Estimates, from a fitted model

compound | ML-estimated elastic constant C44 [GPa]
Ag0.99Au0.01 (No. 225) is 48
Mo0.94Nb0.06 is 110
MnTiV is 58
Cd2GeS4 is 20
Nb0.92Zr0.08 is 19
Al0.8Co3.792Rh2.528W0.88 is 160
Zn0.3Cd0.7Se is 16
LaNa2SN is 39
NiBPt2 is 70
LaGa0.06B6.03 is 90
Rb2ReBr6 is 7.3
Al1.78Pt2.22 is 70
Ba(SbS3)2 is 13
Ca0.92Ba0.08O is 73
GdAg3Al7 is 48
Fe2Au is 75